Learned estimates of DFT results for real and hypothetical materials:

Formula  Method  Interface energy [J/m²]
β-Ga2O3 (100)–VGe2 interface  ML-DFT-r2SCAN  1.47
Nb4N5 on c-BN(110)  ML-DFT-r2SCAN  3.82
CdS (000-1)–PdCu interface  ML-DFT-r2SCAN  0.67
α-Ga2O3 (0001)–TiPdGe interface  ML-DFT-r2SCAN  -1.75
AlGaN2 (0001)–NiSi2 interface  ML-DFT-r2SCAN  1.16
O-terminated diamond (001)–K interface  ML-DFT-r2SCAN  -2.75
c-BN (001)–Ti2AlC interface  ML-DFT-r2SCAN  0.84
Mo2N on CdSe(10-10)  ML-DFT-r2SCAN  1.07
TaB2 on AlGaAs2(110)  ML-DFT-r2SCAN  1.32
InAlAs2 (001)–Fe3Ge interface  ML-DFT-r2SCAN  1.97
AlGaN2 (000-1)–LaSi2 interface  ML-DFT-r2SCAN  0.59
c-BN (001)–IrSn interface  ML-DFT-r2SCAN  4.63